Crystal & Symmetry & Functional & Coefficient of direct absorption for 589 nm light [per μm] \\
\hline
trigonal ScLaIO$_{6}$ & P-31c & ML-r²SCAN shifted to the HSE06 gap & 0.1 \\
K2MoCl2F4 & C2/m & ML-r²SCAN+U shifted to the HSE06 gap & 0.0 \\
triclinic SnRhF$_{6}$ & P-1 & ML-r²SCAN shifted to the HSE06 gap & 0.0 \\
orthorhombic MnSrO$_{2}$At & Cmcm & ML-r²SCAN+U+rVV10 shifted to the HSE06 gap & 0.0 \\
K3HgZn2F9 & P-3m1 & ML-r²SCAN shifted to the HSE06 gap & 0.0 \\
orthorhombic Cl & Cmce & ML-r²SCAN+rVV10 shifted to the HSE06 gap & 0.0 \\
monoclinic BeSr$_{2}$SbN & P2$_{1}$/m & ML-r²SCAN+rVV10 shifted to the HSE06 gap & 1.8 \\
orthorhombic SnCrRbO$_{4}$ & Pccn & ML-r²SCAN+U shifted to the HSE06 gap & 0.0 \\
Na2PuO4 & Pbam & ML-r²SCAN shifted to the HSE06 gap & 0.0 \\
Dion–Jacobson layered perovskite Nb$_{3}$Ba$_{2}$CsO$_{10}$ & - & ML-r²SCAN shifted to the HSE06 gap & 0.0 \\
cubic ZnMg$_{3}$Se$_{4}$ & P-43m & ML-r²SCAN+rVV10 shifted to the HSE06 gap & 0.0 \\
monoclinic OsY$_{6}$SrNa$_{2}$O$_{15}$ & P2$_{1}$ & ML-r²SCAN shifted to the HSE06 gap & 1.0 \\